{"formula": "tetragonal AgBAl4S8", "sg": "P-42m", "xc": "ML-HSE06", "electronic permittivity": 4.8}
{"formula": "orthorhombic ScBS3", "sg": "Pna21", "xc": "ML-r2SCAN", "electronic permittivity": 6.4}
{"formula": "orthorhombic InB2O4F", "sg": "Pbca", "xc": "ML-HSE06", "electronic permittivity": 2.6}
{"formula": "trigonal MgB10N10", "sg": "P3m1", "xc": "ML-r2SCAN", "electronic permittivity": 4.9}
{"formula": "triclinic KSbTe2", "sg": "P-1", "xc": "ML-r2SCAN", "electronic permittivity by r2SCAN": 9}
{"formula": "FeMnTeO6", "sg": "P42nm", "xc": "ML-r2SCAN+U and HSE06", "electronic permittivity": 5.7}
{"formula": "monoclinic Al2NbScBa10B6O26", "sg": "Cc", "xc": "ML-r2SCAN0", "electronic permittivity": 3.1}
{"formula": "trigonal ZnSiTeO6", "sg": "P-31c", "xc": "ML-HSE06", "electronic permittivity": 3.5}
{"formula": "triclinic Ge2WO5", "sg": "P-1", "xc": "ML-r2SCAN", "electronic permittivity by r2SCAN": 5.3}
{"formula": "Zn2GaIrO5", "sg": "Cmc21", "xc": "ML-HSE06", "electronic permittivity": 4.6}
{"formula": "MnTiSnO6", "sg": "P42nm", "xc": "ML-HSE06, on the structure from r2SCAN+U", "electronic permittivity": 5.9}
{"formula": "trigonal PtZnPrCeF12", "sg": "P321", "xc": "ML-r2SCAN", "electronic permittivity": 2.7}
{"formula": "triclinic MoZnBa2O6", "sg": "P-1", "xc": "ML-HSE06", "electronic permittivity": 4.6}
{"formula": "monoclinic Ag2Sc2PuK2S7", "sg": "C2/c", "xc": "ML-HSE06", "electronic permittivity": 5.9}
{"formula": "monoclinic ZnMgYCsTe4", "sg": "C2/c", "xc": "ML-HSE06", "electronic permittivity": 5.8}
{"formula": "Cs2SiAs2", "sg": "Ibam", "xc": "ML-r2SCAN", "electronic permittivity": 5.5}
{"formula": "triclinic MoSr2O5", "sg": "P1", "xc": "ML-r2SCAN", "electronic permittivity": 3.4}
{"formula": "trigonal YBiTeO6", "sg": "P312", "xc": "ML-r2SCAN", "electronic permittivity": 4.6}
{"formula": "trigonal PdAg2F6", "sg": "P-3", "xc": "ML-HSE06", "electronic permittivity": 3.9}
{"formula": "triclinic Nb3Eu3SrBr15", "sg": "P1", "xc": "ML-r2SCANh", "electronic permittivity": 4.3}
{"formula": "Ni6MoO8", "sg": "Fm-3m", "xc": "ML-HSE06", "electronic permittivity": 4.9}
{"formula": "Ca3Y4Hf2SnSe14", "sg": "R-3m", "xc": "ML-r2SCAN", "electronic permittivity by r2SCAN": 6.8}
{"formula": "cubic V2Pb2F7", "sg": "Fd-3m", "xc": "ML-r2SCAN+U and HSE06", "electronic permittivity": 3.1}
{"formula": "monoclinic GaCaSbO5", "sg": "C2/c", "xc": "ML-HSE06", "electronic permittivity": 3.3}